According to ML-r2SCAN+rVV10, ordered GeTe0.5Se0.5 (space group Pmc21) has a bulk modulus of 30.3 GPa.

At the ML-r2SCAN+rVV10 level, Al2MgTe4 (space group I-42m) shows a bulk modulus of 33.5 GPa.

At the ML-r2SCAN level, Ga3Ni2RuTi3 (space group P-3m1) shows a bulk modulus of 166 GPa.

According to ML-r2SCAN, HoNiSi (space group Pnma) has a bulk modulus of 122 GPa.

At the ML-r2SCAN level, Nd4S12Si3 (space group R3c) shows a bulk modulus of 60 GPa.

At the ML-PBEsol level, CrN2Rb (space group Fd-3m) shows a bulk modulus of 131 GPa.

At the ML-r2SCAN level, Sr2CrPt3Si4 (space group P-4m2) shows a bulk modulus of 113 GPa.

According to ML-r2SCAN, CrMnV4 (space group P3m1) has a bulk modulus of 123 GPa.

At the ML-r2SCAN level, La4Ta3Ga18Si3Pd6 (space group R-3m) shows a bulk modulus of 113 GPa.

At the ML-r2SCAN+U+rVV10 level, Cl4CuNa (space group P21/c) shows a bulk modulus of 18.5 GPa.

According to ML-r2SCAN, InNi3S2Si (space group R-3m) has a bulk modulus of 88 GPa.

According to ML-r2SCAN, Ba10In14Ga3Ir2 (space group P-31m) has a bulk modulus of 35.2 GPa.

According to ML-r2SCAN, LiMn10Ga12Ni2Pt (space group C2) has a bulk modulus of 93 GPa.

According to ML-r2SCAN, Y12Mg5Ta2Si5 (space group R3m) has a bulk modulus of 61 GPa.

According to ML-r2SCAN, B2CaIr2Rh (space group Cmmm) has a bulk modulus of 223 GPa.

According to ML-r2SCAN, AlSb3Te5 (space group P63/mcm) has a bulk modulus of 23.2 GPa.